1. Hf$_{11}$Zr$_{11}$Si$_8$ (#14): ML-r2SCAN bulk modulus 130 GPa
2. Zr$_3$Nb$_3$Ru$_{10}$B$_4$ (#38): ML-r2SCAN estimated band gap 0.00 eV
3. PmP2O6Br (P-1): ML-r²SCAN+rVV10 mean electron mass 1.26 m_e
4. FrMnSbTe$_3$ (#11): ML-r²SCAN+rVV10 estimated band gap 1.00 eV
5. bilayer PdTeS: ML-r²SCAN+rVV10 (remark: this method failed a lab check) work of separation 0.546 J/m²
6. BaLiZrSbO$_6$(010) (#2): ML-r2SCAN surface energy 0.98 J/m2
7. MgSSe (12.5% Se)/SiGe (87.5% Ge) heterojunction on In$_{0.375}$Ga$_{0.625}$As(001): ML-HSE06+SOC (remark: this method failed a lab check) electron barrier from the first layer into the second -0.63 eV
8. FeTe3 (P4/mmm), (101) surface: ML-r2SCAN work function 4.74 eV